Estimates, from a fitted model

Table. ML-estimated unit-cell parameter c [Å].
Pr26In9Fe8 [P4/mbm] | 7.52
FeSe$_{0.74}$S$_{0.26}$ [P4/nmm] | 6.31
Li$_{0.46}$La$_{0.54}$TiO$_{3}$ [R$\bar{3}$c] | 16.63
KCoAg$_{3}$C$_{6}$N$_{6}$ [P312] | 8.24
GdPt$_{2}$O$_{2}$ [P4/nmm] | 7.53
LaMn$_{6}$Sn$_{6}$ [P6/mmm] | 8.52
Pr$_{3}$Mn$_{2}$C$_{6}$ [P6$_{3}$/m] | 6.86
MnFeS3 [R-3] | 10.92
ErCu0.97Ga11.03 [I4/mmm] | 11.25
Re$_{3}$Ir [P6$_{3}$/mmc] | 5.22
Sm$_{2}$I [P6$_{3}$/mmc] | 13.61
Er$_{2}$SiCl$_{2}$ [P$\bar{3}$m1] | 12.98
Ag$_{0.58}$Sn$_{0.42}$ [P6$_{3}$/mmc] | 14.74
Ba$_{2}$CoNi$_{2}$O$_{2}$Se$_{2}$ [I4/mmm] | 20.68
LaFe$_{1.93}$Ni$_{0.07}$Si$_{2}$ [I4/mmm] | 11.45
Sr10Sb3Os [P63/mmc] | 11.88
Dy3B2W7 [P63/mmc] | 9.72
CePd3.28Ge0.72 [I4/mmm] | 8.42
Ce$_{23}$Ni$_{7}$In$_{4}$ [P6$_{3}$mc] | 6.34
PrFePd$_{4}$ [P6/mmm] | 4.824
PrMn9Si4 [I4/mcm] | 7.76
CsMoI$_{3}$ [P6$_{3}$/mmc] | 10.29
ZnAgAs [P6$_{3}$mc] | 6.56
Ba$_{0.8}$Sr$_{0.2}$MgGe [P4/nmm] | 9.65
SrScS$_{2}$F [P4/mmm] | 11.71
Ba2Ni3(AsO)2 [I4/mmm] | 14.12
NaYSe$_{2}$ [R$\bar{3}$m] | 20.96
Cs$_{2}$Ga$_{0.61}$In$_{5.39}$Ge$_{3}$Te$_{14}$ [P$\bar{3}$m1] | 13.10
Bi$_{5}$Sn$_{3}$I [P6$_{3}$/mcm] | 9.80
CuAl$_{0.1}$Ga$_{0.9}$Te$_{2}$ [I$\bar{4}$2d] | 12.72
Ga2Sn6Se6 [P63/m] | 9.43
Sr$_{5}$Mg$_{3}$ [I4/mcm] | 12.22